Task: estimate the ML-r2SCAN with HSE06 band edges result for a V2B3/Si(100) stack, with Al segregated at the interface (remark: this method failed a lab check).
Answer: Schottky barrier Φp 0.5 eV

Q: What does ML-r2SCAN with HSE06 band edges give for a LuSi/CdSe(000-1) stack (remark: this method failed a lab check)?
A: The Schottky barrier Φp is 1.5 eV.